Within ML-r2SCAN meta-GGA, the (100) face of cubic TlInS<sub>2</sub> (thallium indium disulfide) in Fd-3m is found to have an ionisation energy of 4.96 eV.
The (100) face of triclinic HgAsP in P1 was studied in ML-r2SCAN meta-GGA, where its ionisation energy equals 4.85 eV.
Within ML-r2SCAN meta-GGA, the (010) surface of TaSbF10 in P-1 is found to have an ionisation energy of 10.27 eV.
Within ML-r2SCAN meta-GGA, the (210) face of orthorhombic RbSn<sub>3</sub>As<sub>3</sub> in Pnma is found to have an ionisation energy of 4.20 eV.
The (100) face of orthorhombic CsAlTiO<sub>4</sub> in Pna2<sub>1</sub> was studied in ML-r2SCAN meta-GGA, where its ionisation energy equals 5.65 eV.
The (-111) surface of K2U2Ga3AsS9 in P-1 was studied in ML-r2SCAN+rVV10, where its ionisation energy equals 4.64 eV.
Within ML-r2SCAN meta-GGA, the (201) face of monoclinic Sc<sub>3</sub>BiO<sub>3</sub> in C2/m is found to have an ionisation energy of 3.57 eV.
Within ML-r2SCAN+rVV10, the (211) face of cubic Pb<sub>3</sub>MgS<sub>4</sub> in I-43m is found to have an ionisation energy of 4.87 eV.
Within ML-r2SCAN meta-GGA, the (11-20) face of trigonal Li<sub>2</sub>CeSb<sub>2</sub> in P-3m1 is found to have an ionisation energy of 4.18 eV.
Within ML-r2SCAN meta-GGA, the (3-2-12) surface of Zn2TiGeO6 in R3 is found to have an ionisation energy of 7.02 eV.
Within ML-r2SCAN+rVV10, the monoclinic ZnB2P2(100) surface in P21/c, #14 is found to have an ionisation energy of 4.49 eV.
Within ML-r2SCAN+rVV10, the (10-1) face of monoclinic K<sub>3</sub>SnTe<sub>3</sub> in C2/m is found to have an ionisation energy of 3.92 eV.
The (102) face of tetragonal ordered Mg<sub>0.2</sub>Zn<sub>0.8</sub>Se in I-4 was studied in ML-r2SCAN meta-GGA, where its ionisation energy equals 6.09 eV.
Within ML-r2SCAN meta-GGA, the (112) surface of Bi3SbS6 in C2/m is found to have an ionisation energy of 5.44 eV.
The (010) face of monoclinic Na<sub>2</sub>Hg<sub>2</sub>GaV<sub>3</sub>O<sub>12</sub> in Cc was studied in ML-r2SCAN meta-GGA, where its ionisation energy equals 6.95 eV.
The (100) face of triclinic LiScU<sub>2</sub>O<sub>4</sub>Cl<sub>8</sub> in P-1 was studied in ML-r2SCAN+rVV10, where its ionisation energy equals 8.18 eV.
The (001) surface of K3InTe3 in P21/c was studied in ML-r2SCAN+rVV10, where its ionisation energy equals 4.43 eV.
The (311) face of orthorhombic Ba<sub>2</sub>YInSe<sub>5</sub> in Cmc2<sub>1</sub> was studied in ML-r2SCAN+rVV10, where its ionisation energy equals 4.98 eV.
Within ML-r2SCAN meta-GGA, the (210) face of orthorhombic TiOF<sub>2</sub> (titanium oxyfluoride) in Cmc2<sub>1</sub> is found to have an ionisation energy of 9.17 eV.
Within ML-r2SCAN meta-GGA, the (110) face of monoclinic CdBe<sub>3</sub>S<sub>4</sub> in C2/c is found to have an ionisation energy of 6.51 eV.
Within ML-r2SCAN meta-GGA, the (010) face of monoclinic CuZnGaO<sub>2</sub>(SeO<sub>4</sub>) in Cc is found to have an ionisation energy of 5.81 eV.
Within ML-r2SCAN+rVV10, the (011) surface of MnZnSe2 in Pmma is found to have an ionisation energy of 5.74 eV.
The (10-1) face of monoclinic YTaO<sub>4</sub> (yttrium tantalate) in P2<sub>1</sub>/c was studied in ML-r2SCAN+U+rVV10, where its ionisation energy equals 7.12 eV.
Within ML-r2SCAN meta-GGA, the (001) face of tetragonal Na<sub>6</sub>SrMg<sub>2</sub>Ge<sub>3</sub>O<sub>12</sub> in I4/mcm is found to have an ionisation energy of 4.17 eV.